Ba6SnTa4O18 in R-3m; ML-DD-r²SCANH with spin-orbit coupling; predicted Eg 6.15 eV
trigonal Hf₃IBr₇ in P3m1, trigonal; ML-hybrid DFT (HSE06); predicted Eg 1.27 eV
monoclinic Cu₂RuO₅ (copper ruthenium oxide) in P2/m, monoclinic; ML-hybrid DFT (HSE06); predicted Eg 0.31 eV
NaSbMgIrO6 in R3; ML-hybrid DFT (HSE06); predicted Eg 1.34 eV
Ti12In6Ga5Cu3 in Cmmm; ML-hybrid DFT (HSE06); predicted Eg 0.00 eV
orthorhombic CsPrMo₂O₈ (cesium praseodymium molybdenum oxide) in Pccm, orthorhombic; ML-DD-r²SCANH with spin-orbit coupling (remark: 4f levels left out); predicted Eg 6.74 eV
CaMgMnP2 in P3m1; ML-hybrid DFT (HSE06); predicted Eg 1.77 eV
monoclinic LaAl₃Te₆ (lanthanum aluminum telluride) in C2/m, monoclinic; ML-hybrid DFT (HSE06); predicted Eg 1.89 eV
KLiAgSbSe4 in P-421m; ML-hybrid DFT (HSE06); predicted Eg 1.63 eV
tetragonal Li₄Y₃InF₁₆ (lithium yttrium indium fluoride) in P4̄, tetragonal; ML-hybrid DFT (HSE06); predicted Eg 8.22 eV
La5Sn3Sb in P63/mcm; ML-hybrid DFT (HSE06); predicted Eg 0.00 eV
cubic MoRuAs (molybdenum ruthenium arsenide) in F4̄3m, cubic; ML-G0W0 with spin-orbit coupling; predicted Eg 0.22 eV
monoclinic K₅AlW₆O₂₂ (potassium aluminum tungsten oxide) in C2, monoclinic; ML-hybrid DFT (HSE06); predicted Eg 5.20 eV
pyrostilpnite Ag₃SbS₃; ML-hybrid DFT (HSE06); predicted Eg 2.20 eV
rhombohedral C₆H₄PbS₂ in R3̄m, rhombohedral; ML-hybrid DFT (HSE06); predicted Eg 1.98 eV
KBi(SO4)2·H2O in P21/c; ML-hybrid DFT (HSE06); predicted Eg 6.03 eV
trigonal RaPaMoO₆ (radium protactinium molybdenum oxide) in P3̄1c, trigonal; ML-hybrid DFT (HSE06); predicted Eg 1.61 eV
cubic Ta₆Ru₂O₁₃ (tantalum ruthenium oxide) in F4̄3m, cubic; ML-hybrid DFT (HSE06); predicted Eg 0.90 eV
orthorhombic Ba₂CaS₃ (barium calcium sulfide) in Pnma, orthorhombic; ML-DD-r²SCANH with spin-orbit coupling; predicted Eg 3.86 eV
Zn7Ni8FeO16 in R-3m; ML-hybrid DFT (HSE06); predicted Eg 1.86 eV
monoclinic Sc₂CuMo₅P₄O₂₆ in P2₁/c, monoclinic; ML-hybrid DFT (HSE06); predicted Eg 1.53 eV
tetragonal V₂Sb₅Pd₅O₂ in I4̄, tetragonal; ML-hybrid DFT (HSE06); predicted Eg 0.00 eV
hexagonal La₃AuIn₃Ge₂ (lanthanum gold indium germanide) in P6̄2m, hexagonal; ML-hybrid DFT (HSE06); predicted Eg 0.00 eV
Al4Sn5Pt3S20 in P-1; ML-hybrid DFT (HSE06); predicted Eg 1.13 eV